Machine-learning estimates, not calculations

According to ML-estimated HSE06, N on interstitial sites [+1] in Al2O3 (θ-phase) has a rate-limiting migration barrier of 1.61 eV.
At the ML-HSE06 level, the Nb_Al-H_i pair in wurtzite AlN shows a binding energy of the pair in charge state -1 of 0.79 eV.
At the ML-HSE06 level, Sn on Zn's site next to interstitial N in B4 ZnO (remark: shallow levels aren't counted) shows a thermodynamic +2/+1 level above the valence band of 0.46 eV.
At the ML-HSE06 level, Au at a site normally held by C in the first coordination shell of substitutional Sn on the C site in 4H-SiC shows a Fermi-level-dependent binding energy at the valence band's top of 0.15 eV.
At the estimated HSE06 level, Pt_i in the +1 charge state in SiO2 (P3221) (α-quartz) shows a long-range migration barrier of 0.57 eV.
At the ML-predicted r2SCAN level, the +2 state of interstitial Pd atoms in tetragonal ZrO2 shows a rate-limiting migration barrier of 2.08 eV.
According to ML-predicted HSE06, the Be-on-Ga substitution next to the Cd-on-Ga substitution in zinc-blende GaP has a binding energy, neutral complex from neutral partners of -0.29 eV.
According to ML-predicted HSE06, an As_O substitution next to a Li_i interstitial in β-Ga2O3 (C2/m) has a stabilization energy of the pair in As_O(0) + Li_i(+1) → As_O–Li_i(+1) of 0.16 eV.
At the ML-estimated HSE06 level, a complex of C replacing an O atom and a Se_O substitution in rock-salt MgO (remark: shallow levels aren't counted) shows a ε(0/-1) above the valence band maximum of 4 eV.
At the ML-predicted HSE06 level, a complex of La on the Hf sublattice and an interstitial O atom at nearest-neighbour separation in monoclinic HfO2 shows an energy released by the reaction La_Hf(-1) + O_i(-2) → La_Hf–O_i(-3) of 0.17 eV.
At the ML-estimated HSE06 level, an extra, interstitial beryllium atom beside an As_Ge substitution in diamond-cubic Ge shows a fixed-charge binding energy for As_Ge(+1) + Be_i(0) → As_Ge–Be_i(+1) of 0.42 eV.
According to ML-HSE06, a complex of substitutional S on the N sublattice and Zr on the Si site in beta-Si3N4 has a complex binding energy for total charge -1 of 1.45 eV.
According to surrogate HSE06, Ge on the Zr site beside an Al_Hf substitution in HfZrO4 (Pc) (an ordered alloy) has a charge-conserving binding energy for Al_Hf(0) + Ge_Zr(+1) → Al_Hf–Ge_Zr(+1) of 0.51 eV.
According to surrogate r2SCAN, P interstitial carrying total charge -1 in SrTiO3 (tetragonal) has a long-range migration barrier of 1.22 eV.
According to ML-estimated HSE06, W replacing an Y atom next to a Be atom at an interstitial site in cubic Y2O3 (remark: shallow levels aren't counted) has a transition level above valence band (+4/+3) of 2.27 eV.
According to estimated HSE06, the nearest-neighbour configuration of Si on the Zn sublattice and an empty In lattice site in InGaZnO4 (P2/m) (an ordered alloy) (remark: shallow levels aren't counted) has a +2/0 level, VBM-referenced of 0.77 eV.
According to ML-estimated HSE06, a complex of an extra, interstitial Cl atom and a Hf atom at an interstitial site in hafnon (HfSiO4) (remark: shallow levels aren't counted) has an energy of the 0/-1 transition above the valence band top of 5.87 eV.
At the surrogate HSE06 level, Au_C with a neighbouring V_C in the -1 charge state in C (diamond-cubic) shows a diffusion barrier of 9.89 eV.
According to estimated HSE06, the Hf_Ge-Zn_Ge complex in alpha-quartz GeO2 (P3121) has a binding energy associated with Hf_Ge(0) + Zn_Ge(0) → Hf_Ge–Zn_Ge(0) of 0.67 eV.
According to estimated HSE06, a missing Si atom paired with a Cr interstitial in c-Si has a fixed-charge binding energy for v_Si(-2) + Cr_i(+1) → v_Si–Cr_i(-1) of 2.68 eV.
At the ML-predicted HSE06 level, an In atom occupying a Ga site paired with K on the Ga site in wurtzite GaN (P63mc) (remark: shallow levels aren't counted) shows a thermodynamic charge transition level (-1/-2) from the valence band of 1.39 eV.
At the ML-HSE06 level, a F_Se substitution paired with Sb substituting for W in 2H-WSe2 (remark: shallow levels aren't counted) shows an energy of the 0/-1 transition above the valence band top of 1.32 eV.
At the ML-estimated HSE06 level, a nearest-neighbor pair of N on the S site and a C_S substitution in zinc-blende ZnS shows a binding energy (attraction positive) for C_S(-1) + N_S(-1) → C_S–N_S(-2) of -0.17 eV.
At the ML-estimated HSE06 level, a complex of C substituting for B and Ga occupying one B site at nearest-neighbour separation in bulk hexagonal BN (remark: shallow levels aren't counted) shows an energy of the 0/-1 transition below the conduction band bottom of 0.83 eV.